Machine-learning estimates for possibly hypothetical materials:

With ML-r2SCAN with HSE06 band edges, we obtain for C on N's site in CaMg3SiN4 in I41/a (remark: further charges may be stable) a (-1/0) level relative to the valence band maximum of 1.69 eV.
With ML-HSE06, we obtain for B on Si's site in Ca2Si7O16 in P-4b2 (remark: further charges may be stable) a (-1/0) level relative to the valence band maximum of 1.40 eV.